Machine-learning estimates, not calculations

Crystal & Method & Remark & Work per unit area to separate the interface into two free surfaces [J m⁻²] \\
\hline
ZrIr₃ (100) (Pm3̄m) on top of WSe₂ (0001) (P6₃/mmc) & ML-estimated r2SCAN+rVV10 & this method failed a lab check: work of separation & 1.58 \\
SrNbO₃ (100) (Pnma) on top of Gd₂BiO₂ (001) (I4/mmm) & ML-estimated r2SCAN+rVV10 & - & 1.91 \\